# Estimates from a network trained on simulations for possibly hypothetical materials (not simulated directly)

Compound & Space group & Method & Remark & Estimated band gap [eV] \\
\hline
Cs2YPuS4 & P2/m & ML-DD-r2SCANH with spin-orbit coupling & - & 2.51 \\
Sr5BeTa24O66 & P1 & ML-hybrid DFT (HSE06) & - & 4.47 \\
Ba7Mg2Mn3V2O20 & R-3m & ML-hybrid DFT (HSE06) & - & 3.68 \\
Cd5OSe4 & I-4 & ML-DD-r2SCANH with spin-orbit coupling & - & 1.34 \\
La$_2$Dy$_3$LuSnO$_{11}$ & #15 & an ML model of an optimally tuned hybrid & 4f levels left out & 6.04 \\
CsScGeCl$_6$ & #149 & ML-hybrid DFT (HSE06) & - & 4.40 \\
FrCuWTe4 & I-4 & ML-DD-r2SCANH with spin-orbit coupling & - & 1.29 \\
Gd2Zn2O5 & R-3m & ML-hybrid DFT (HSE06) & - & 3.50 \\
Ni$_5$AsSe & #123 & ML-hybrid DFT (HSE06) & - & 0.00 \\
CuGaMoO$_5$ & #2 & ML-hybrid DFT (HSE06) & - & 1.85 \\
Hf$_5$U$_2$B$_2$P$_{10}$ & #8 & ML-hybrid DFT (HSE06) & - & 0.00 \\
Mg$_{13}$GeS$_7$Se$_7$ & #146 & ML-HSEsol & - & 2.78 \\